# Approximate values from a learned model for materials that may not exist (not first-principles results)

formula & space group & theory & result \\
\hline
NaCoAs & P4/nmm & ML-r2SCAN meta-GGA & unscreened plasma frequency 3.06 eV \\
CoNbS$_{2}$ & P2$_{1}$/c & ML-r2SCAN meta-GGA & unscreened plasma frequency 0.49 eV \\
ordered Hf$_{0.5}$Zr$_{0.5}$TaN$_{2}$ & P4/mmm & ML-r2SCAN meta-GGA & unscreened plasma frequency 8.97 eV \\
Ga$_{6}$Pt$_{2}$Au & P-3m1 & ML-r2SCAN meta-GGA & unscreened plasma frequency 6.81 eV \\
Y2Au6Be & Fm-3m & ML-r2SCAN meta-GGA & plasma energy ħω_p (r2SCAN) 5.64 eV \\
SrPb & Cmcm & ML-r2SCAN, from the Fermi surface & mean free-carrier plasma frequency ω$_{pl}$ 2.74 eV \\
Ni$_{2}$RhZn$_{6}$ & P-3m1 & ML-r2SCAN meta-GGA & unscreened plasma frequency 5.45 eV \\
La$_{6}$Pd$_{2}$Ir & P2$_{1}$/c & ML-r2SCAN meta-GGA & unscreened plasma frequency 1.76 eV \\
Sr$_{3}$Tb$_{2}$Cu$_{9}$Si$_{3}$Ir$_{3}$ & C2 & ML-r2SCAN meta-GGA & unscreened plasma frequency 2.65 eV \\
KSn$_{2}$Ge$_{3}$ & P2$_{1}$/m & ML-r2SCAN meta-GGA & unscreened plasma frequency 2.38 eV \\
Ti2Cu3 & I4/mmm & ML-r2SCAN meta-GGA & unscreened plasma frequency 2.84 eV \\
Ta$_{8}$Si$_{3}$Mo$_{4}$ & P-4m2 & ML-r2SCAN meta-GGA & unscreened plasma frequency 2.79 eV \\